Compound	Symmetry	Case	Method	Remark	Result
a-Ge$_{20}$Ga$_{9}$S$_{49}$Te$_{22}$	-	-	ML-r²SCAN+rVV10	a learned potential made the glass	mass density (ρ) 3.74 g/cc
In0.8125Ga0.1875As/In0.1875Al0.3125Ga0.5As0.8125P0.1875 on InAs(001)	-	-	ML-HSE06 + spin-orbit coupling	this method failed a lab check	conduction band lineup (In$_{0.1875}$Al$_{0.3125}$Ga$_{0.5}$As$_{0.8125}$P$_{0.1875}$ measured from In$_{0.8125}$Ga$_{0.1875}$As) 0.55 eV
Ba2NbZn2P3O14	Pmn21	neutral O vacancy, O-rich	ML-r²SCAN+rVV10	-	ΔE$_{f}$ 4.56 eV
palladium telluride Pd$_{3}$Te$_{8}$	R$\bar{3}$, rhombohedral	-	ML-DFT (r2SCAN)	without LO-TO splitting	highest-frequency Γ mode without LO–TO splitting 170 1/cm
In$_{x}$Ga$_{1-x}$As (x = 0.9375)/Al$_{x}$Ga$_{1-x}$Sb (x = 0.25) heterojunction, (001) orientation, at the in-plane lattice constant of InP$_{0.75}$Sb$_{0.25}$	-	-	ML-HSE06 + spin-orbit coupling	this method failed a lab check	conduction band lineup (Al$_{0.25}$Ga$_{0.75}$Sb measured from In$_{0.9375}$Ga$_{0.0625}$As) 1.16 eV
intermetallic BaRh$_{2}$Bi$_{2}$(100) surface	P2$_{1}$/m, monoclinic	-	ML-r²SCAN+rVV10	-	surface energy 0.86 J/m²
ZnO (0001)–CrP$_{2}$ interface	-	-	ML-r²SCAN with HSE06 band edges	this method failed a lab check	φ$_{Bn}$ -0.13 eV
BaGeSi$_{3}$O$_{9}$	P$\bar{6}$c2, hexagonal	Y-for-Ba substitution	ML-hybrid DFT (HSE06)	further charges may be stable	(0/−) thermodynamic transition level above the valence band edge 5.28 eV
a-Ge$_{30}$Ga$_{28}$Sb$_{14}$Te$_{28}$	-	-	ML-r²SCAN+rVV10	a learned potential made the glass	mass density (ρ) 5.50 g/cc
ReNaSiO$_{6}$	R$\bar{3}$, rhombohedral	-	ML-DFT (r2SCAN)	-	CBM effective mass 3.6 m0
AlCu5SnPd4	P31m	-	ML-DFT (PBEsol)	-	heat of formation -0.30 eV atom⁻¹
BSbO$_{4}$	I$\bar{4}$, tetragonal	Mg-for-B substitution	ML-r²SCAN with HSE06 band edges	further charges may be stable	(0/−) thermodynamic transition level above the valence band edge 1.72 eV